Output of a DFT surrogate for materials that may not exist

Mo₃Be gate electrode on a-HfO₂ / ML-r²SCAN (remark: a learned potential made the glass) / unrelaxed work of separation: 2.8 J/m²
YRh₂(110) [Fd-3m]/ScPO₄(110) [I4₁/amd] / ML-r²SCAN+rVV10 (remark: this method failed a lab check) / work of separation: 1.4 J/m²
In7BiVO8 (F-43m) / ML-r²SCAN+U (remark: without LO-TO splitting) / highest zone-center phonon frequency: 688 cm-1
AsNaSe₂ (P2₁/c, monoclinic) / ML-G0W0 with spin-orbit coupling / predicted band gap: 1.9 eV
RhVO4 (P2/c), N on O's site / ML-HSE (remark: further charges may be stable) / transition level above valence band (+1/0): 0.4 eV
AlInAs₂(001) [P-4m2] [zincblende (100)]/AgAlS₂(101) [I-42d] / ML-r²SCAN+rVV10 (remark: this method failed a lab check) / work of separation: 0.7 J/m²
amorphous Pb₁₁Sb₃₄Te₂₀S₃₅ / ML-r²SCAN with HSE06's shift (remark: a learned potential made the glass; this method failed a lab check) / predicted Tauc gap: 1.1 eV
Au (Fm-3m), dilute Te solute / ML-r²SCAN / heat of solution from its element: 0.9 eV
BaMg3Zn2 (C2/m) / ML-r²SCAN / bulk modulus: 33 GPa
Ca₄N₄Zr (P-1, triclinic) / ML-r²SCAN / bulk modulus: 92 GPa
BaS₆Sn₂Zn (C2/c, monoclinic) / ML-r²SCAN+rVV10 / mean electron effective mass: 0.4 m_e
Ia-3 Y2O3(110) on P21/m ZrSe3(001) / ML-r²SCAN+rVV10 (remark: this method failed a lab check) / work of separation: 0.4 J/m²
NiP₄Si₃(120) surface (Pmc2₁, orthorhombic) / ML-r²SCAN / surface energy: 0.9 J/m2
AlAs/CdₓMg₁₋ₓS (x = 0.4375) on a (001) AlAs₀.₇₅Sb₀.₂₅ substrate / ML-HSE06 + SOC (remark: this method failed a lab check) / hole barrier from the first layer into the second: 1.6 eV
In₂O₆Sr₃ (I4/mmm, tetragonal) / ML-r²SCAN / mean linear thermal expansion at 300 K: 13 ppm/K
R32 Ni3S2(10-11) on I-42d SiO2(101), fit 2 / ML-r²SCAN+rVV10 (remark: this method failed a lab check) / work of separation: 1.3 J/m²
amorphous (Ta₂O₅)₀.₄₇(La₂O₃)₀.₂₈(Sc₂O₃)₀.₂₅ / ML-r²SCAN (remark: a learned potential made the glass) / predicted gap with tail states: 3.9 eV
Hf₁₀Mn₁₃Nb₈Rh (C2/m, monoclinic) / ML-r²SCAN / formation energy: -0.1 eV/atom
monolayer Sb2Te3 on As(0001) / ML-r²SCAN+rVV10 with HSE06 band edges (remark: this method failed a lab check) / electron barrier: -0.1 eV
CrO₉P₃ (P2₁/c, monoclinic) / ML-HSE / electronic permittivity: 2.6
amorphous Si₄Se₈₂S₁₄ / ML-r²SCAN with HSE06's shift (remark: a learned potential made the glass; this method failed a lab check) / predicted Tauc gap: 1.5 eV
AsRuTe (P2₁/c, monoclinic), neutral As vacancy, As-rich regime / ML-r²SCAN+rVV10 / formation energy: 3.2 eV
NaPSSe₂ (Immm, orthorhombic) / ML-HSE / predicted band gap: 1.8 eV
GeSr₂Te₄ (Cmce, orthorhombic) / ML-HSE / electronic permittivity: 7.5